# Surrogate-model predictions for known or invented materials (not calculations)

Na2HfSi2O7 (P-1), Al on Si's site, in the growth that favours it most
functional: ML-r²SCAN with HSE06 band edges
remark: further charges may be stable
defect formation enthalpy with the Fermi energy at midgap: 0.11 eV

W3Ru (Pm-3n)
functional: ML-DFT-r2SCAN
unscreened plasma frequency: 4.46 eV

Zr3Ni4As4 (I-42m)
functional: ML-DFT-HSE06
estimated electronic band gap: 0.98 eV

technetium in ruthenium at 550 K
functional: ML-DFT-r2SCAN
Gibbs energy of GB segregation: -0.09 eV

SrSe (Cmcm), Se and Sr on each other's sites, charge: 0
functional: ML-DFT-r2SCAN
total energy change on exchanging the positions of two nearby atoms: 7.61 eV

TaSi2(11−21) covered by Ni(001)
functional: ML-r²SCAN+rVV10
remark: this method failed a lab check
separation work: 4.66 J m⁻²

K2Si3Te3PtPb3Se5 (P-3m1)
functional: ML-r²SCAN+rVV10
ΔHf: -0.67 eV atom⁻¹

Ba3In2As4 (C2/c), (10-1) surface, from the bulk band edges
functional: ML-r²SCAN+rVV10
VBM depth below vacuum: 3.57 eV